Machine-learning estimates, not calculations

Formula; Space group; System; Theory; Result
β-Ga2O3; -; complex of a Br atom occupying an O site and a C_O substitution; estimated HSE06; binding energy associated with Br_O(+1) + C_O(0) → Br_O–C_O(+1) 0.28 eV
wurtzite gallium mononitride; P63mc; Si dopant on a Ga site complexed with vanadium at an interstitial site; ML-predicted hybrid DFT (HSE06); binding energy (positive if they attract) (Si_Ga(+1) + vanadium_i(0) → Si_Ga–vanadium_i(+1)) 0.24 eV